These calculated values have been blurred a little, so none is exact

wurtzite GaN (P63mc), single H interstitial paired with substitutional Al on the Ga site at nearest-neighbour distance
functional: approximate HSE06
energy released by the reaction Al_Ga(0) + H_i(-1) → Al_Ga–H_i(-1): 0.27 eV

monoclinic HfO2 (P21/c), La_Hf-Cu_i pair
functional: approximate HSE06
binding energy (positive if they attract) (Fermi level at the conduction band's bottom): 0.55 eV

w-AlN, 1NN complex of a single Ge atom replacing Al with the Si-on-Al substitution
functional: approximate HSE06
neutral-state association energy: 2.11 eV

α-quartz SiO2, nearest-neighbor pair of interstitial fluorine and a C_O substitution
functional: approximate HSE06
remark: C_O–F_i can rearrange into a lower defect; F_i can rearrange into a lower defect
binding energy (positive if they attract) (C_O(0) + F_i(0) → C_O–F_i(0)): 4.5 eV

cubic diamond (C), N on C's site next to a vacancy of C
functional: approximate HSE06
binding energy of the complex formed via N_C(+1) + v_C(-1) → N_C–v_C(0): 3.44 eV

bixbyite In2O3, one Ga atom in place of a host In atom in the first coordination shell of the O interstitial
functional: approximate HSE06
neutral-state association energy: 0.39 eV

HfZrO4 (Pc), Si on Hf's site next to Ta on Hf's site, an ordered alloy
functional: approximate HSE06
remark: some electrons of Si_Hf–Ta_Hf(-4) may be the host's own; Si_Hf–Ta_Hf(-4) may not be converged; some electrons of Si_Hf(-2) may be the host's own
stabilization energy of the pair in Si_Hf(-2) + Ta_Hf(-2) → Si_Hf–Ta_Hf(-4): -0.33 eV

diamond cubic Si (Fd-3m), Au_Si substitution paired with a Cr_i interstitial
functional: approximate HSE06
stabilization energy of the pair in Au_Si(-1) + Cr_i(0) → Au_Si–Cr_i(-1): 1.37 eV

2H-MoS2 (P63/mmc), Se on S's site next to a vacancy of Mo
functional: approximate HSE06
binding energy in the neutral charge state: -0.2 eV

α-Al2O3, 1NN complex of F occupying one O site with O at an interstitial site
functional: approximate HSE06
remark: F_O–O_i(0) has rearranged away from the named sites
binding energy in the neutral charge state: 4.88 eV